Surrogate-model predictions

## P21/c La2Si2O7(001) on P42/mnm MnO2(101)
surrogate r2SCAN+rVV10 results
W_sep: 1.7 J/m2

## Fm-3m LaH2(111) on Fm-3m Cu(110)
surrogate r2SCAN+rVV10 results
W_sep: 2.2 J/m2

## Fd-3m Bi2Ru2O7(111) on Fd-3m LiGa(111)
surrogate r2SCAN+rVV10 results
W_sep: 2.2 J/m2

## film of NaCl-type ThP(100) on cubic V3Si(100)
surrogate r2SCAN+rVV10 results
W_sep: 2.4 J/m2

## film of tetragonal CuAu(101) on B2 NdCd(110)
surrogate r2SCAN+rVV10 results
W_sep: 2.6 J/m2

## film of orthorhombic YSi(010) on orthorhombic Pd2B(101)
surrogate r2SCAN+rVV10 results
W_sep: 2.9 J/m2

## film of CrB-type NiB(010) on chalcopyrite AgAlTe2(101)
surrogate r2SCAN+rVV10 results
remark: this method failed a lab check: work of separation
W_sep: 1.1 J/m2

## film of cubic TbHg(110) on orthorhombic PtGeSe(100)
surrogate r2SCAN+rVV10 results
remark: this method failed a lab check: work of separation
W_sep: 2.3 J/m2

## film of cubic ZrN(100) on tetragonal TiAlN2(001) [rock salt (100)]
surrogate r2SCAN+rVV10 results
W_sep: 1.6 J/m2

## film of hexagonal Zr5Si3(10-10) on cubic SrF2(110)
surrogate r2SCAN+rVV10 results
remark: this method failed a lab check: work of separation
W_sep: 1.1 J/m2

## interface between Be(0001) and BaF2(110) (fluorite type)
surrogate r2SCAN+rVV10 results
remark: this method failed a lab check: a work of adhesion's change between two substrates
W_sep: 0.3 J/m2

## film of tetragonal Ti5Si4(100) on tetragonal Nb4O5(201)
surrogate r2SCAN+rVV10 results
W_sep: 2.7 J/m2

## C2/m NbAs2(001) on Fm-3m Ar(100)
surrogate r2SCAN+rVV10 results
remark: this method failed a lab check: work of separation
W_sep: 0.2 J/m2

## film of hexagonal Hf5Al3N(10-10) on quartz-type AlAsO4(10-12)
surrogate r2SCAN+rVV10 results
remark: this method failed a lab check: work of separation
W_sep: 3.2 J/m2

## I41/amd Zr9S2(001) on Cmcm Nb2B3(010)
surrogate r2SCAN+rVV10 results
W_sep: 4.1 J/m2

## film of TiSi2(010) [Cmcm] on hexagonal Nb2AlC(0001)
surrogate r2SCAN+rVV10 results
W_sep: 4.6 J/m2